Estimated by a model fitted to DFT

Within ML-r2SCAN, Se migration by the interstitial mechanism in TiO2 (I41/amd) (anatase, charge +2) is found to have an activation energy for migration of 1.21 eV. Within ML-estimated HSE06, the Ga_O-La_i pair in hexagonal La2O3 (P-3m1) is found to have an energy released by the reaction Ga_O(+3) + La_i(+3) → Ga_O–La_i(+6) of -0.78 eV. An interstitial O atom with the Hf vacancy as its nearest neighbour in monoclinic HfO2 was studied in surrogate HSE06, where its complex binding energy for total charge -4 equals 1.27 eV. The nearest-neighbour pair of the Zn vacancy and interstitial Fe in wurtzite ZnO (P63mc) was studied in ML-estimated HSE06, where its energy gain upon v_Zn(-2) + Fe_i(+2) → v_Zn–Fe_i(0) equals 4.23 eV. C on N's site next to interstitial Co in bulk hexagonal BN was studied in estimated HSE06, where its equilibrium binding energy at the valence band's top equals 1.22 eV. The interstitial Ti atom carrying total charge +3 in BeO (wurtzite) was studied in ML-HSE06, where its energy barrier for diffusion (excluding formation) equals 1.94 eV. Within ML-HSE06, Li on the Zr site next to interstitial Cu in Hf0.5Zr0.5O2 in hafnia's polar orthorhombic form, with Hf and Zr in alternate (001) planes (remark: shallow levels aren't counted) is found to have a +2/+1 charge-state transition energy above the VBM of 0.86 eV. Within estimated HSE06, a complex of N on the O sublattice and the Zn_Si substitutional defect at nearest-neighbour separation in Si2N2O (Cmc21) (remark: shallow levels aren't counted) is found to have a transition level above valence band (+1/0) of 1.17 eV.